Formula; Symmetry; Case; Theory; Remark; Result
Zn7Ta33; P21/m; neutral zinc vacancy, in the zinc-rich limit; ML-r²SCAN; -; E_f 1.8 eV
SrMgMn2O6; Pmc21; (010) surface; ML-r2SCAN+U; -; E_surf 1.3 J/m2
junction between SrHf0.25Ti0.75O3 and BiScO3, strained to CaHfO3 (001); -; -; an ML model of a dielectric-dependent hybrid + SOC; this method failed a lab check; hole barrier from SrHf0.25Ti0.75O3 into BiScO3 -0.8 eV
junction between GaAsSb (43.75% Sb) and MgS0.5Se0.25Te0.25, strained to InAs (001); -; -; ML-HSE06 + SOC; this method failed a lab check; electron barrier from GaAs0.5625Sb0.4375 into MgS0.5Se0.25Te0.25 0.9 eV
Al/a-ZrO2 gate stack, interfacial oxygen 4.5 nm⁻²; -; -; ML-r²SCAN; a learned potential made the glass; unrelaxed work of adhesion 3.3 J/m2
amorphous Se-Si-As-Ge (16 at.% Si, 15 at.% As and 9 at.% Ge, balance Se); -; -; an ML model of a learned potential; -; density (d) 3.6 g/cm³
In15Mg9BiGe7N32; Cm; -; ML-r²SCAN; -; predicted bandgap 1.0 eV
InNaSe2; R-3m; -; ML-r²SCAN; -; isotopically pure average lattice thermal conductivity at 300 K (r2SCAN, BTE) 2.1 W/(m·K)
Na3BaSr2As2P; Amm2; -; ML-r2SCAN+rVV10; -; effective hole mass 0.5 m0
Au3YO6; P-1; -; ML-r²SCAN; -; effective hole mass 2.1 m0
junction between BiScO3 and KNbO3, strained to AgNbO3 (001); -; -; an ML model of a dielectric-dependent hybrid + SOC; this method failed a lab check; hole barrier from BiScO3 into KNbO3 0.8 eV
CuZn(110) on SrF2(111) (fluorite structure); -; -; ML-r2SCAN+rVV10; this method failed a lab check; work of separation 0.4 J/m2